Machine-learning estimates, not calculations

1. zircon (ZrSiO₄), V_{Zr}-Niᵢ: ML-predicted HSE06 binding energy (positive if they attract) (v_Zr(-4) + Ni_i(0) → v_Zr–Ni_i(-4)) 1.52 eV
2. tetragonal zirconia, diffusion of interstitial sulfur, doubly positive: ML-predicted r2SCAN migration barrier 1.43 eV